Estimated by a model fitted to DFT

We ran ML-estimated hybrid DFT (HSE06) on the In_Al–Ti_Al center in sapphire (aluminium oxide) and found that its association energy (isolated defects minus complex) for neutral pair from neutral constituents is 0.06 eV.
We ran estimated hybrid DFT (HSE06) on the Al_Hf–S_O center in ferroelectric orthorhombic hafnium dioxide and found that its association energy (isolated defects minus complex) for EF at midgap is 1.08 eV.